# Values estimated by a neural network for possibly hypothetical materials

compound & symmetry & system & method & remark & result \\
\hline
melt-quenched amorphous scandium aluminum silicon oxide (Al/(Sc+Al+Si) = 0.24, Si/(Sc+Al+Si) = 0.15) & - & - & an ML model of a learned potential & - & mass density (ρ) 3.42 g/cm^3 \\
Ba$_3$Li$_6$Se$_4$S$_2$ & P$\bar{1}$ & - & ML-DFT-r2SCAN & - & optical dielectric constant calculated with r2SCAN 4.52 \\
Mn3Se2S & Cc & - & ML-r2SCAN+rVV10 & - & m$_h$* 2.17 m_e \\
bilayer NbFeTe$_2$ & - & - & ML-r2SCAN+rVV10 & this method failed a lab check & work of separation W$_{sep}$ 0.356 J/m2 \\
magnesium phosphide MgP$_2$ & P4$_3$2$_1$2 & S$_{\mathrm{P}}$ center & ML-r2SCAN with HSE06 band edges & further charges may be stable & charge-state transition level (+/0) referenced to the VBM 1.39 eV \\
GeSn (12.5% Sn)/In$_{0.0625}$Al$_{0.4375}$Ga$_{0.5}$As heterostructure grown on Si(001) & - & - & ML-HSE06 with spin–orbit coupling & this method failed a lab check & valence band step from In$_{0.0625}$Al$_{0.4375}$Ga$_{0.5}$As to Ge$_{0.875}$Sn$_{0.125}$ 1.08 eV \\
Re$_3$Sn/a-Al$_2$O$_3$ interface & - & - & ML-DFT-r2SCAN & a learned potential made the glass & work of separation W$_{sep}$ without relaxation 0.43 J/m2 \\
RbGeF$_3$(100) & Amm2 & - & ML-r2SCAN+rVV10 & - & ionization energy 5.58 eV \\
CdS (0001)–CuAl interface & - & - & ML-DFT-r2SCAN & - & γ$_{int}$ 0.38 J/m2 \\
zinc tin nitride & R$\bar{3}$m & - & ML-rev-vdW-DF2 & - & E$_f$ 0.07 eV per atom \\
Ca$_4$BiAsN & I4mm & V$_{\mathrm{N}}^{0}$ center, N-rich growth conditions & ML-DFT-r2SCAN & - & formation energy E$_f$ 0.60 eV \\
ZrS$_3$ monolayer/Ti (0001) interface & - & - & ML-r2SCAN+rVV10 & - & ideal work of separation (unrelaxed) 6.47 J/m2 \\
TbLu$_3$Mo$_4$Sn$_8$ intermetallic & Pmm2 & (105) facet & ML-DFT-r2SCAN & - & surface energy γ 1.18 J/m2 \\
gallium ruthenium nitride Ga$_2$RuN$_3$ & Immm & - & ML-DFT-r2SCAN & - & bulk modulus B$_0$ 252 GPa \\
amorphous La43Pt38Zr19 oxide & - & - & ML-r2SCAN+rVV10 & a learned potential made the glass & E 81 GPa \\
lanthanum cobalt carbide La$_4$CoC & P2/m & - & ML-PBEsol with spin–orbit coupling & - & ρ(300 K) 114 micro-ohm cm \\
amorphous Si94Zr6 oxynitride with 82% N & - & - & ML-r2SCAN+rVV10 & a learned potential made the glass & E 220 GPa \\
BaAgTiNbO$_6$ & F$\bar{4}$3m & - & ML-DFT-HSE06 & - & estimated bandgap 2.91 eV \\
Mn$_3$Sb$_4$(N$_2$H$_4$)$_2$(OH)$_2$S$_8$ & P$\bar{1}$ & - & ML-r2SCAN and r2SCAN+rVV10 & - & ε$_∞$ 6.06 \\
indium phosphide & F$\bar{4}$3m & Se$_{\mathrm{P}}$ center & ML-DD-RSH-CAM & further charges may be stable & charge-state transition level (+/0) referenced to the VBM 1.48 eV \\
potassium tungsten chloride KW$_3$Cl$_9$ & P$\bar{3}$1m & - & ML-r2SCAN+U & - & estimated bandgap 2.01 eV \\
Ba$_8$Pt$_7$ZrTe$_8$O$_{48}$ & P312 & - & ML-DFT-r2SCAN & - & estimated bandgap 2.64 eV \\
film of tetragonal FeF$_2$ (001) on sulvanite-type Cu$_3$VSe$_4$ (100) & - & - & ML-r2SCAN+rVV10 with HSE06 band edges & - & valence band step from Cu$_3$VSe$_4$ to FeF$_2$ -0.23 eV \\
Hf$_3$GePdO$_{10}$ & P2$_1$/c & - & ML-DFT-r2SCAN & - & conduction-band effective mass 2.8 m_e \\
ScFe3Co2F15 & Pnna & (010) surface, from the bulk band edges & ML-r2SCAN+U & - & ionization energy 6.52 eV \\
In$_{0.125}$Ga$_{0.875}$As$_{0.9375}$P$_{0.0625}$/Al$_{0.5625}$Ga$_{0.4375}$As$_{0.3125}$P$_{0.6875}$ heterostructure grown on GaAs(110) & - & - & ML-HSE06 with spin–orbit coupling & this method failed a lab check & valence band step from Al$_{0.5625}$Ga$_{0.4375}$As$_{0.3125}$P$_{0.6875}$ to In$_{0.125}$Ga$_{0.875}$As$_{0.9375}$P$_{0.0625}$ 0.58 eV \\
calcium rhodium carbide CaRh$_3$C & Pm$\bar{3}$m & - & ML-DFT-r2SCAN & - & ρ(300 K) 21.3 micro-ohm cm \\
BeGe$_{18}$S$_{41}$ & P1 & - & ML-DFT-HSE06 & - & estimated bandgap 2.77 eV \\
SiGe (34.375% Ge)/SiGe (21.875% Ge) heterostructure grown on InP(001) & - & - & ML-HSE06 with spin–orbit coupling & this method failed a lab check & valence band step from Si$_{0.78125}$Ge$_{0.21875}$ to Si$_{0.65625}$Ge$_{0.34375}$ 0.07 eV \\
gold indium selenide AuInSe$_2$ & I$\bar{4}$2m & - & ML-DFT-r2SCAN & without LO-TO splitting & ω$_{max}$(Γ) 235 cm-1 \\
Bi$_2$TeS$_6$ & P321 & - & ML-DFT-r2SCAN & - & static k value 47.5 \\
tetragonal WO$_3$ (001) on top of rhombohedral BaNiF$_6$ (11$\bar{2}$0) & - & - & ML-r2SCAN+rVV10 & this method failed a lab check & W$_{sep}$ 0.44 J/m2 \\